Source of all values: a machine-learned model estimating the named method's output, not calculations or measurements. Some random noise has been added.

ML-estimated HSE06 puts the Eb for neutral pair from neutral constituents (positive = bound) for Nb on Cu's site next to Sc on Cu's site in Cu2O (Pn-3m) at about 1.07 eV.
For the binding energy Eb for neutral defects (isolated defects minus complex) of the Si–Cl complex (Si_Ce–Cl_i) in fluorite CeO2, ML-estimated HSE06 yields about 3.9 eV.
For an interstitial Al atom at the plane of contact between Be (hcp) and Si(110) (remark: an idealized interface), ML-estimated r2SCAN gives the best-site segregation energy as -2.20 eV.
For reference, the ML-estimated HSE06 binding energy (positive if they attract) (between neutral defects) for C on Te's site next to interstitial N in ZnTe (F-43m) is 4.06 eV.
